A fitted model's guesses for known or invented materials (not calculations)

ML-PBEsol run on CsBa6B7O21 in R-3, neutral O vacancy, O-rich finished: defect formation energy = 0.2 eV
ML-r2SCAN+U run on RaIn2O4 in Pmmn, No. 59, neutral missing oxygen atom, O-rich finished: defect formation energy = 4.5 eV